In0.5625Ga0.4375As/Al0.0625Ga0.9375As0.5625Sb0.4375 on GaSb(001); ML-HSE06+SOC (remark: this method failed a lab check); electron barrier from the first layer into the second: 0.39 eV
In$_{0.1875}$Al$_{0.125}$Ga$_{0.6875}$As$_{0.9375}$P$_{0.0625}$/GaAs (substrate: GaAs(001)); ML-HSE06+SOC (remark: this method failed a lab check); electron barrier from the first layer into the second: 0.04 eV
In$_{0.4375}$Ga$_{0.5625}$As$_{0.0625}$P$_{0.9375}$/Ga$_{0.4375}$In$_{0.5625}$As (substrate: GaAs(001)); ML-HSE06+SOC (remark: this method failed a lab check); electron barrier from the first layer into the second: -0.57 eV
Hg0.625Zn0.375Se/InAs on GaSb(110); ML-HSE06+SOC (remark: this method failed a lab check); electron barrier from the first layer into the second: 0.24 eV
In0.4375Ga0.5625As/Al0.125Ga0.875As on InP(001); ML-HSE06+SOC (remark: this method failed a lab check); electron barrier from the first layer into the second: 0.29 eV
InP$_{0.0625}$As$_{0.9375}$/Ga$_{0.6875}$In$_{0.3125}$Sb (substrate: InP(001)); ML-HSE06+SOC (remark: this method failed a lab check); electron barrier from the first layer into the second: 0.82 eV
CdTe$_{0.3125}$S$_{0.6875}$/Ga$_{0.875}$Al$_{0.125}$Sb (substrate: GaSb(110)); ML-HSE06+SOC (remark: this method failed a lab check); electron barrier from the first layer into the second: 0.68 eV
Ge$_{0.96875}$Si$_{0.03125}$/InP$_{0.6875}$As$_{0.3125}$ (substrate: Ge(001)); ML-HSE06+SOC (remark: this method failed a lab check); electron barrier from the first layer into the second: -0.23 eV